Machine-learning estimates, not calculations

Crystal, Symmetry, System, Functional, Remark, Result
3C-SiC, "F-43m, #216", Pt–vacancy defect pair (Pt_C–V_C), estimated HSE06, shallow levels aren't counted, transition level above valence band (+2/+1) 0.88 eV
monoclinic ZrO2, "P21/c, #14", Na–Si defect pair (Na_Zr–Si_O), estimated HSE06, -, binding energy (positive if they attract) (Na_Zr(-1) + Si_O(+6) → Na_Zr–Si_O(+5)) 3.93 eV
α-SnO, -, B–Mn defect pair (B_Sn–Mn_i), ML-HSE06, -, binding energy (positive if they attract) (B_Sn(-1) + Mn_i(+2) → B_Sn–Mn_i(+1)) 1.54 eV
diamond-cubic Ge, "Fd-3m, #227", "Si hopping between interstitial positions, charge state 0", surrogate r2SCAN, -, migration barrier 0.67 eV
hexagonal La2O3, P-3m1, Si on La's site next to Si on La's site, ML-HSE06, shallow levels aren't counted, transition level below conduction band (0/-2) 0.61 eV
zinc-blende BAs, "F-43m, #216", "diffusion of B-site K via B vacancies, charge state +1", estimated r2SCAN, -, migration barrier 3.54 eV
wurtzite AlN, P63mc, interstitial Li next to interstitial O, surrogate HSE06, -, binding energy (positive if they attract) (Fermi level at mid-gap) 1.05 eV
2H-WSe2, -, Ta–Mn defect pair (Ta_W–Mn_i), estimated HSE06, -, binding energy (positive if they attract) (between neutral defects) 1.84 eV